Approximate values from a learned model for possibly hypothetical materials

crystal, symmetry, system, method, remark, result
CdMgS (Cd content 68.75%)/GaAs on a (001) GaAs substrate, -, -, ML-HSE06 with spin–orbit coupling, this method failed a lab check, conduction band offset (GaAs relative to Cd0.6875Mg0.3125S) 0.3 eV
BaSnO3/Sr0.5Pb0.5Zr0.5Ti0.5O3 on a (001) Ca0.5Pb0.5HfO3 substrate, -, -, an ML model of a dielectric-dependent hybrid with spin–orbit coupling, this method failed a lab check, conduction band offset (Sr0.5Pb0.5Zr0.5Ti0.5O3 relative to BaSnO3) 1.4 eV
Pt3Pb/β-Ga2O3 (100) interface, -, -, ML-r2SCAN with HSE06 band edges, this method failed a lab check, E_c − E_F at the interface 0.6 eV
Cs5Hf2Pa2F23, P-1, -, ML-r2SCAN+rVV10, -, predicted energy band gap 4.6 eV
intermetallic La4Cu3Zn, "R-3, No. 148", -, ML-PBEsol with spin–orbit coupling, -, electron-phonon resistivity at 300 K 148 uOhm cm
AuInPtY3Zr3, "P-6, No. 174", -, ML-r2SCAN, -, bulk modulus K 89 GPa
Be2Cd4STe5, "Cm, No. 8", -, ML-HSE06, -, predicted energy band gap 2.1 eV
MoPt2Si3/In2AsP (110) interface, -, -, ML-r2SCAN, -, specific interfacial energy 0.8 J/m^2
amorphous B47W23K21Ba9 oxide, -, -, ML-r2SCAN, a learned potential made the glass, static k value 7.0
KSrTiTaO6, P4mm, "K and Ta on each other's sites, charge: 0", ML-r2SCAN, -, swap energy ΔE_swap for two nearby atoms 5.4 eV
intermetallic Y2Pt3Al5 (111), "C2/c, No. 15", -, ML-r2SCAN, -, surface energy σ 1.6 J/m^2
CaAgAu3, Cmcm, -, ML-r2SCAN, -, plasma energy 4.8 eV
TbCu4In, F-43m, (100) surface, ML-r2SCAN, -, surface energy σ 1.6 J/m^2
W in Ta at 800 K, -, -, ML-r2SCAN, -, Gibbs free energy of grain boundary segregation -0.1 eV
AgGaS2 (101) on Si (100), -, -, ML-r2SCAN+rVV10 with HSE06 band edges, -, valence band offset (AgGaS2 relative to Si) -0.9 eV
As2O, "P4/nmm, No. 129", -, ML-r2SCAN, -, plasma energy 4.4 eV
P63/mmc WSe2(0001) on I4/mmm Ba4Sb2O(001), -, -, ML-r2SCAN+rVV10, this method failed a lab check, W_sep 0.4 J/m^2
"germanium-arsenic-selenium glass (33 at.% Ge, 5 at.% As and 62 at.% Se)", -, -, ML-r2SCAN+D3, a learned potential made the glass, predicted band gap E_g excluding band-tail states 1.6 eV
rhodium tungsten oxide RhW3O3, "I-42d, No. 122", -, ML-PBEsol, -, modulus of elasticity in shear 93 GPa
BHKO9P2Sc, "P-1, No. 2", missing O atom, ML-HSE06, further charges may be stable, ε(0/−) − E_v 6.2 eV
intermetallic RhPtZn4 (001), "C2/m, No. 12", -, ML-r2SCAN, -, vacuum work function 4.3 eV
C15H10N2OSe, "P4nc, No. 104", -, ML-HSE06, -, predicted energy band gap 3.0 eV
ruthenium platinum oxide Ru3PtO8, "Immm, No. 71", "migration of the O vacancy, path: the easiest", ML-r2SCAN on a learned potential's paths, -, barrier height for migration 1.9 eV
"RbBr (110) on Ba3As2O8 (01-12), coincidence cell 2", -, -, ML-r2SCAN+rVV10 with HSE06 band edges, -, valence band offset (RbBr relative to Ba3As2O8) 0.6 eV
S3SeTaTl3, "R3m, No. 160", at T = 300 K, ML-r2SCAN+rVV10, -, isotope-pure lattice thermal conductivity (LTC) 0.4 W/(m·K)
gallium iron platinum nitride Ga7Fe7Pt2N4, "P4mm, No. 99", -, ML-PBEsol, -, electron-phonon resistivity at 300 K 65 uOhm cm
ordered ZnSe0.25S0.75, "P-1, No. 2", -, ML-r2SCAN, -, modulus of elasticity in shear 33 GPa
P4/nmm Bi2OS2(001) on P-43m Cu3NbSe4(100), -, -, ML-r2SCAN+rVV10, this method failed a lab check, W_sep 0.7 J/m^2
intermetallic Ni4Zn8In (110), "I4/mmm, No. 139", -, ML-r2SCAN+rVV10, -, vacuum work function 4.4 eV
titanium iron copper antimonide Ti2Fe2CuSb2, "R3m, No. 160", (0001) surface, ML-r2SCAN+rVV10, -, surface energy σ 1.7 J/m^2
"indium-germanium-selenium glass (7 at.% In, 66 at.% Ge and 27 at.% Se)", -, -, ML-r2SCAN+rVV10, a learned potential made the glass, density 5.2 g cm⁻³
Cu4Mn6O20TiZr2, "P21/m, No. 11", "Cu–Zr antisite pair, charge: 0", ML-r2SCAN, -, swap energy ΔE_swap for two nearby atoms 1.1 eV